Surrogate-model predictions

formula, functional, remark, interfacial work of separation [J/m^2]
Fm-3m Al(111) on Pm-3m CsPbCl3(110), estimated r2SCAN+rVV10, this method failed a lab check: work of separation, 0.35
orthorhombic ScGe2 (010) grown on cubic CaSe (100), estimated r2SCAN+rVV10, this method failed a lab check: work of separation, 0.72
Pb (111)/GeO2 (110) (rutile structure) interface, estimated r2SCAN+rVV10, this method failed a lab check: a work of adhesion's change between two substrates, 0.72
AlB2-type ThNi2 (10-10) grown on orthorhombic Cu2SnTe3 (010), estimated r2SCAN+rVV10, -, 1.93
I4/mcm Pt3Ge(112) on Fm-3m Co2FeSi(110), estimated r2SCAN+rVV10, -, 3.8
fcc Pt (100) grown on trigonal Ni2In3 (01-11), estimated r2SCAN+rVV10, -, 3.37
cubic GaSb (111)A grown on zinc-blende AlSb (111)A, estimated r2SCAN+rVV10, -, 1.67
orthorhombic NiGe (011) grown on tetragonal GeO2 (101), estimated r2SCAN+rVV10, this method failed a lab check: work of separation, 1.08